LiPb<sub>2</sub>BiO<sub>4</sub> (Pmmn) by ML-r2SCAN, quasi-harmonic to first order => mean linear thermal expansion coefficient at room temperature from r2SCAN 15.5 ppm/°C
P63/mmc Ti3Al(10-10) on Fm-3m MnO(100) by ML-r2SCAN+rVV10 (remark: this method failed a lab check) => work of separation 2.73 J/m2
monolayer BiOBr on VSe2 by ML-r2SCAN+rVV10 => work per unit area to rigidly separate the interface 0.24 J/m2
RbNa<sub>7</sub>V<sub>8</sub>O<sub>24</sub> (P-1) by ML-DFT (r2SCAN) (remark: without LO-TO splitting) => maximum zone-center phonon frequency (no LO-TO splitting) 1011 1/cm